ML-r²SCAN predicts that PdSbP (space group P21/c) has an α_s (opaque sample) of 45.8 %. ML-r²SCAN gives Ni4 P1 Ti1 (space group F4̄3m) an α_s (opaque sample) of 39.8 %. ML-r²SCAN gives Ba3 Ca1 Ge4 In8 Pd4 (space group Cmm2) an α_s (opaque sample) of 42.3 %. ML-r²SCAN gives Ag4 Al3 Sr2 Zn1 (space group P4̄m2) an α_s (opaque sample) of 24.9 %. ML-r²SCAN predicts that Cu2 Ge1 Mg2 (space group P3m1) has an α_s (opaque sample) of 37.2 %. ML-r²SCAN gives Au6MgAl (space group P-1) an α_s (opaque sample) of 23.0 %. ML-r²SCAN gives PaP (space group Fm-3m) an α_s (opaque sample) of 52.4 %. ML-r²SCAN predicts that Ge2 Pd4 Sn2 Zr3 (space group Immm) has an α_s (opaque sample) of 46.9 %. ML-r²SCAN gives S3 Ti1 V1 (space group P2₁/m) an α_s (opaque sample) of 61.3 %. ML-r²SCAN gives Mo3Ir5 (space group Amm2) an α_s (opaque sample) of 34.9 %. ML-r²SCAN gives Hf2 Mg2 N8 Ta1 Y3 (space group P2/c) an α_s (opaque sample) of 56.5 %. ML-r²SCAN gives Ni9 Pd1 Ti2 (space group P4/mmm) an α_s (opaque sample) of 34.2 %. ML-r²SCAN predicts that Ba1 Ga1 Mg1 Y1 (space group F4̄3m) has an α_s (opaque sample) of 41.7 %. ML-r²SCAN gives Co9 Ir6 Mg12 Si5 Sn1 (space group C2/m) an α_s (opaque sample) of 44.5 %. ML-r²SCAN predicts that Au1 C2 S1 Ti4 (space group P6̄m2) has an α_s (opaque sample) of 44.9 %. ML-r²SCAN gives Al3 Ge4 Mn18 Y3 (space group Immm) an α_s (opaque sample) of 44.9 %. ML-r²SCAN gives Ag1 Ir1 Sc1 Zr1 (space group F4̄3m) an α_s (opaque sample) of 44.5 %. ML-r²SCAN gives Co1 Ge1 Ni2 (space group Cmmm) an α_s (opaque sample) of 36.9 %. ML-r²SCAN predicts that Ir2 Pt6 V1 (space group P3̄1m) has an α_s (opaque sample) of 22.9 %. ML-r²SCAN predicts that Mg2 Rh5 Ti1 Y2 (space group P4/mbm) has an α_s (opaque sample) of 42.1 %. ML-r²SCAN gives Ge1 Ru2 Sc1 (space group P4/mmm) an α_s (opaque sample) of 49.5 %. ML-r²SCAN predicts that Ba5 La5 Pd10 Zn4 (space group I4) has an α_s (opaque sample) of 46.5 %. ML-r²SCAN gives In1 Ir1 Y4 (space group F4̄3m) an α_s (opaque sample) of 44.9 %. ML-r²SCAN gives V2 Zn9 Zr1 (space group R3̄m) an α_s (opaque sample) of 45.0 %.